Estimates from a network trained on simulations

When Bi$_2$O$_2$F$_6$ (P1) is calculated with ML-r2SCAN meta-GGA, the effective mass of holes is 5.9 mₑ. When the (10-10) surface of CsBaAu2Sb2 (P-3m1) is calculated with ML-r2SCAN+rVV10, the electron work function is 3.07 eV. When the GaN/Cd$_{0.125}$Zn$_{0.875}$O heterojunction (substrate: GaN(10$\bar{1}$0)) is calculated with ML-HSE06 with spin–orbit coupling (remark: this method failed a lab check), the valence-band edge of GaN above that of Cd$_{0.125}$Zn$_{0.875}$O is -0.13 eV. We ran ML-r2SCAN meta-GGA on a-SiO$_2$/(Al,C)O$_x$/a-HfO$_2$ (Al:C = 75:25 in the interlayer) (remark: a learned potential made the glass; this method failed a lab check; the HfO2 is largely crystalline) and found that its V$_t$ shift is 0.085 V. We ran ML-r2SCAN meta-GGA on melt-quenched amorphous Ta0.38Si0.3Al0.17Ti0.15O2.1 (remark: a learned potential made the glass) and found that its formation energy per atom is -2.97 eV atom⁻¹. We ran ML-r2SCAN+rVV10 on BePo (beryllium polonide) (F$\bar{4}$3m) and found that its average LTC at room temperature excluding isotope scattering, from r2SCAN Boltzmann transport calculations is 60 W/m-K. We ran ML-r2SCAN+rVV10 on VGa$_4$O$_4$F(H$_2$O)$_2$ (2L) (remark: this method failed a lab check) and found that its interfacial work of separation is 0.574 J/m^2. When a (100)-oriented surface of In$_2$Co$_3$V (P4/mmm) is calculated with ML-r2SCAN meta-GGA, the meta-GGA (r2SCAN) adsorption energy for *H is -0.75 eV.